# Surrogate-model predictions for real and hypothetical materials (not calculations)

Within ML-DFT-r2SCAN, ThTi4C5 (P4/mmm) is found to have an estimated band gap of 0.00 eV.
Within an ML model of a dielectric-dependent hybrid+SOC, the PbTiO3–Na0.5Ag0.5NbO3 heterointerface on SrTiO3(001) (remark: this method failed a lab check) is found to have a hole barrier from the first layer into the second of 0.41 eV.
Within ML-r²SCAN+rVV10, orthorhombic ZnSiN2(100) grown on fcc Cu(100) (remark: this method failed a lab check) is found to have a work of separation of 2.30 J/m².
Within ML-r²SCAN+rVV10 with HSE06 band edges, an α-CdP2(100)/tetragonal AgTcO4(001) heterostructure is found to have a valence offset (film less substrate) of 1.83 eV.